Formula & Functional & Unrelaxed separation energy per unit area [J/m²] \\
\hline
monolayer WSSe (S side down) on HfTe2 & ML-r²SCAN+rVV10 & 0.26 \\
PdBi2 contact to MoS2 monolayer & ML-r²SCAN+rVV10 & 0.37 \\
WSi2(110) contact to BiOCl monolayer & ML-r²SCAN+rVV10 & 0.50 \\
TaSe2 contact to GaTe monolayer & ML-r²SCAN+rVV10 & 0.26 \\
monolayer PtS2 on TiTe2 & ML-r²SCAN+rVV10 & 0.27 \\
RuAl(110) contact to Sb2Te3 monolayer & ML-r²SCAN+rVV10 & 2.36 \\
monolayer PtTe2 on NbS2 & ML-r²SCAN+rVV10 & 0.40 \\
CoSi2(111) contact to BiOI monolayer & ML-r²SCAN+rVV10 & 0.28 \\
ZrSiSe contact to HfS2 monolayer & ML-r²SCAN+rVV10 & 0.25 \\
monolayer PdS2 on Sb(01-12) & ML-r²SCAN+rVV10 & 0.36 \\
Ru(10-10) contact to SnS2 monolayer & ML-r²SCAN+rVV10 & 7.22 \\
Zn(10-10) contact to WSe2 monolayer & ML-r²SCAN+rVV10 & 0.40 \\
PdBi2 contact to SnS monolayer & ML-r²SCAN+rVV10 & 0.41 \\
TiN(110) contact to PdSe2 monolayer & ML-r²SCAN+rVV10 & 2.72 \\
Tl(0001) contact to PtSe2 monolayer & ML-r²SCAN+rVV10 & 0.59 \\
PtTe2 contact to α-In2Se3 monolayer (tetrahedral In down) & ML-r²SCAN+rVV10 & 0.29 \\